Approximate values from a learned model for possibly hypothetical materials (not first-principles results).

Ti4Y3GdO14 (space group R-3m) / ML-r2SCAN / hole effective mass along the c axis 2.67 m₀
Sc2TiAl5 (space group I4/mmm) / ML-r2SCAN / single-crystal elastic constant C11 167 GPa
TlCu2Te2 (space group I4/mmm) / ML-r2SCAN / maximum Drude plasma frequency 4.05 eV
Zn3Te3P2Se14 (space group Cmc2_1) / ML-r2SCAN / Debye temperature Θ_D based on the mean phonon frequency ⟨ω⟩ 289 K
AgFe14Co (space group Cmmm) / ML-r2SCAN / spin polarization of the current 68 %
Ge12H30Cl3OsN6 (space group R-3) / ML-r2SCAN+rVV10 / c-axis electron effective mass 8.4 m₀
CdAlSbSe (space group R3m) / ML-r2SCAN / energy harvesting figure of merit in the optimum orientation 0.07 GPa
Hf4Ti28Cr4Si7C (space group C2/m) / ML-r2SCAN / interconnect figure of merit ρλ 32.5 ×10⁻¹⁶ Ω m²
Cs2GeTe4 (space group C2/m) / ML-r2SCAN+rVV10 shifted to the HSE06 gap / direct absorption edge (α = 10 μm⁻¹) 2.13 eV
Zn3SiGeSb2P4 (space group I-4) / ML-r2SCAN / cell volume per atom 22.2 A^3/atom
BiY7O12 (space group I2_12_12_1) / ML-r2SCAN and HSE06 / energy harvesting figure of merit in the optimum orientation 0.58 GPa
Bi4Te3S3 (space group R3m) / ML-r2SCAN+rVV10 / predicted volumetric deformation potential of the energy gap 3.15 eV
Mg2InCr3S8 (space group R-3m) / ML-r2SCAN and HSE06 / birefringence 0.101
SiCu6 (space group I-42d) / ML-r2SCAN / abs. cross section per particle volume (small sphere in water, 700–1350 nm) 3.56 μm²/μm³
Mg3Sc10Rh8 (space group P4/mmm) / ML-r2SCAN / cohesive energy E_c 5.04 eV per atom
YU2Hf9 (space group Pm) / ML-r2SCAN / E(lowest non-FM order) − E(FM) -15 meV per magnetic atom
K8Tl4In3GaF32 (space group P2/m) / ML-r2SCAN / cohesive energy E_c 3.77 eV per atom
La3Zn2Sn3PIr6 (space group R-3m) / ML-r2SCAN / abs. cross section per particle volume (small sphere in water, 400–700 nm) 15.2 μm²/μm³
Al2VO4 (space group P2/m) / ML-r2SCAN+U / vibrational free energy F_vib at T = 600 K 8 meV/atom
Sr2RhPt3Zn4 (space group P-4m2) / ML-r2SCAN / abs. cross section per particle volume (small sphere in water, 400–700 nm) 20.0 μm²/μm³
Zn2NF (zinc nitride fluoride) (space group Pna2_1) / ML-r2SCAN / highest zone-centre LO frequency 826 1/cm
Mn7Cu2Ge3 (space group Immm) / ML-r2SCAN / volume magnetization μ_0M 0.008 T
CaRh2Ga5 (space group Immm) / ML-r2SCAN / square root of the mean-square Fermi velocity 6.39 ×10⁵ m/s
glassy aluminum silicon hafnium oxide (Al0.71Si0.17Hf0.12O1.645) / ML-r2SCAN+rVV10 (remark: a learned potential made the glass) / mean number of nearest neighbours around a cation 4.71